monoclinic Na2Mo4O13 (C2/m) by ML-r2SCAN + SOC => electronic band gap at the r2SCAN+SOC level 2.54 eV
tetragonal Sr4MgZnW2N8 (P42nm) by ML-r2SCAN + SOC => electronic band gap at the r2SCAN+SOC level 1.87 eV
cubic K3PS3 (P213) by ML-r2SCAN + SOC => electronic band gap at the r2SCAN+SOC level 3.23 eV
hexagonal Cd3ZnCr8S16 (P63mc) by ML-r2SCAN + SOC => electronic band gap at the r2SCAN+SOC level 0.95 eV
Ge22F38O6 (P1) by ML-r2SCAN + SOC => electronic band gap at the r2SCAN+SOC level 3.33 eV
rhombohedral Li8HfO6 (R-3) by ML-r2SCAN + SOC => electronic band gap at the r2SCAN+SOC level 5.79 eV
monoclinic CsSbCl4Br2 (P21/m) by ML-r2SCAN + SOC => electronic band gap at the r2SCAN+SOC level 1.44 eV
orthorhombic CsRbMgAlCl7 (Imma) by ML-r2SCAN + SOC => electronic band gap at the r2SCAN+SOC level 5.25 eV